Rough figures, taken from calculations and perturbed at random

When a nearest-neighbor pair of S substituting for C and a P_C substitution in C [Fd-3m] is calculated with approximate HSE06, the binding energy for all-neutral constituents is 0.5 eV.
When Al on Si's site next to B on Si's site in orthorhombic Si2N2O is calculated with approximate HSE06, the association energy for Al_Si(0) + B_Si(+1) → Al_Si–B_Si(+1) is 0.45 eV.
We ran approximate HSE06 on C on O's site next to La on Hf's site in o-HfO2 [Pca21] and found that its binding energy (positive if they attract) (C_O(0) + La_Hf(-1) → C_O–La_Hf(-1)) is 0.37 eV.
We ran approximate HSE06 on the Al_Zn-O_i complex in crystalline InGaZnO4, with Ga and Zn ordered in rows and found that its binding energy for Al_Zn(+1) + O_i(0) → Al_Zn–O_i(+1) is 0.26 eV.
We ran approximate HSE06 on the Sc_Zr-Sc_Zr pair in monoclinic ZrO2 [P21/c] and found that its binding energy at E_F = mid-gap is 0.36 eV.
We ran approximate HSE06 on a complex of a C atom occupying a N site and S in place of one N atom in c-BN and found that its binding energy (positive if they attract) (between neutral defects) is 5.6 eV.
We ran approximate HSE06 on the C_O-Zr_In complex in bixbyite In2O3 [Ia-3] (remark: C_O–Zr_In(+7) may not be converged; C_O(+6) may not be converged) and found that its binding energy (positive if they attract) (C_O(+6) + Zr_In(+1) → C_O–Zr_In(+7)) is -2 eV.
When substitutional C on the As sublattice next to substitutional Zn on the Ga sublattice in zinc-blende GaAs is calculated with approximate HSE06, the neutral binding energy is -1.12 eV.
We ran approximate HSE06 on the Bi_Si-Ni_i complex in Si-I and found that its energy lowering upon pairing, Bi_Si(+1) + Ni_i(0) → Bi_Si–Ni_i(+1) is -0.45 eV.
When Ga on Mg's site next to Na on Mg's site in rock-salt MgO is calculated with approximate HSE06, the binding energy of the -2 complex is -0.22 eV.
When the C_Si-Ge_Si complex in β-Si3N4 is calculated with approximate HSE06, the E_B (neutral) is 0.11 eV.
We ran approximate HSE06 on a nearest-neighbor pair of Ti substituting for Al and a Li atom occupying an Al site in wurtzite AlN and found that its pair binding energy (Li_Al(-2) + Ti_Al(0) → Li_Al–Ti_Al(-2)) is 0.28 eV.
We ran approximate HSE06 on the nearest-neighbour pair of Al occupying one Ga site and Li occupying one Ga site in α-GaN and found that its binding energy (positive if they attract) (Al_Ga(0) + Li_Ga(0) → Al_Ga–Li_Ga(0)) is 0.16 eV.
We ran approximate HSE06 on the Cd_In-H_i pair in zinc-blende InP and found that its binding energy (positive if they attract) (Cd_In(-1) + H_i(+1) → Cd_In–H_i(0)) is 0.95 eV.